Surrogate-model predictions

surrogate DFT-HSE06 predicts that Fe on Hf's site next to Li on Hf's site in monoclinic HfO2 (space group P21/c) (remark: shallow levels aren't counted) has a transition level above valence band (-1/-2) of 1.44 eV. surrogate DFT-HSE06 gives the V_{Si}-Ca_{Si} associate in alpha-quartz silica (remark: shallow levels aren't counted) a transition level above valence band (+1/0) of 1.21 eV. estimated DFT-HSE06 gives Si on Y's site next to Te on O's site in cubic Y2O3 (space group Ia-3) (remark: shallow levels aren't counted) a transition level above valence band (+1/-1) of 4.65 eV. estimated DFT-HSE06 predicts that the Liᵢ-C_{O} associate in sapphire (aluminum oxide) (remark: shallow levels aren't counted) has a transition level above valence band (+1/0) of 3.1 eV. ML-predicted DFT-HSE06 gives Li on Si's site next to Si on N's site in β-Si3N4 (space group P63/m) (remark: shallow levels aren't counted) a transition level above valence band (-1/-2) of 3.58 eV. surrogate DFT-HSE06 predicts that the Alᵢ-K_{Al} associate in aluminum nitride (AlN) (remark: shallow levels aren't counted) has a transition level above valence band (+1/0) of 4.57 eV. ML-predicted DFT-HSE06 gives the Cuᵢ-Zn_{C} associate in diamond (carbon) (remark: shallow levels aren't counted) a transition level above valence band (0/-1) of 1.9 eV. estimated DFT-HSE06 predicts that the Cᵢ-Y_{Zr} associate in monoclinic zirconium dioxide (space group No. 14) (remark: shallow levels aren't counted) has a transition level above valence band (+3/0) of 3 eV. ML-DFT-HSE06 predicts that C on N's site next to Sn on B's site in BN (space group F-43m) (remark: shallow levels aren't counted) has a transition level above valence band (+1/0) of 0.58 eV. surrogate DFT-HSE06 gives I on O's site next to S on O's site in MgO (space group Fm-3m) (remark: shallow levels aren't counted) a transition level above valence band (+4/+3) of 0.03 eV. ML-estimated DFT-HSE06 gives vanadium substituting for Si adjacent to Ga substituting for C in 4H-silicon carbide (remark: shallow levels aren't counted) a transition level above valence band (+1/0) of 0.66 eV. ML-estimated DFT-HSE06 predicts that Zn on Hf's site next to interstitial K in HfZrO4 (space group Pc) (an ordered alloy) (remark: shallow levels aren't counted) has a transition level above valence band (0/-1) of 0.95 eV. surrogate DFT-HSE06 gives O on As's site next to Zr on In's site in CuAu-I ordered InGaAs2 (space group P-4m2) (an ordered alloy) (remark: shallow levels aren't counted) a transition level above valence band (+2/0) of 0.44 eV. ML-predicted DFT-HSE06 gives the Fᵢ-La_{Zr} associate in zircon (ZrSiO₄) (remark: shallow levels aren't counted) a transition level above valence band (+1/0) of 0.14 eV. surrogate DFT-HSE06 gives the Fᵢ-Na_{In} associate in indium phosphide (InP) (remark: shallow levels aren't counted) a transition level above valence band (-2/-3) of 1.11 eV. ML-estimated DFT-HSE06 gives the Cᵢ-La_{Si} associate in disilicon dinitride oxide (Si₂N₂O) (space group No. 36) (remark: shallow levels aren't counted) a transition level above valence band (+2/+1) of 0.04 eV.